Surrogate-model predictions

| formula | functional | remark | work of separation [J/m²] |
|---|---|---|---|
| KNbO3 (100)/CoO (100) | ML-predicted r2SCAN+rVV10 | - | 0.64 |
| α-W (110)/MgAl2Se4 (0001) | ML-predicted r2SCAN+rVV10 | this method failed a lab check: work of separation | 0.69 |
| Cmcm YGe(001) on P4/mmm Ba2Nb5O9(001) | ML-predicted r2SCAN+rVV10 | - | 1.41 |
| TaP (103)/ZnF2 (100) | ML-predicted r2SCAN+rVV10 | this method failed a lab check: work of separation | 0.98 |
| TmAu (110)/Co2MnGa (110) | ML-predicted r2SCAN+rVV10 | - | 3.04 |
| Fdd2 Au2O3(100) on R-3m GeSb2Te4(0001) | ML-predicted r2SCAN+rVV10 | - | 1.04 |
| SrSe (100)/NaBr (100) | ML-predicted r2SCAN+rVV10 | - | 0.25 |
| Pt2Si (100)/V3Ge (110) | ML-predicted r2SCAN+rVV10 | - | 4.66 |
| Bi2Ir2O7 (110)/BaMgF4 (010) | ML-predicted r2SCAN+rVV10 | this method failed a lab check: work of separation | 0.73 |
| TaSe3 (001)/Nb3Se4 (10-10) | ML-predicted r2SCAN+rVV10 | - | 1.41 |
| Pnma SrNbO3(100) on P6222 NbSi2(10-10) | ML-predicted r2SCAN+rVV10 | - | 2.65 |
| Pnma Ir3Si4(100) on Pm-3m HfIr3(100) | ML-predicted r2SCAN+rVV10 | - | 5.6 |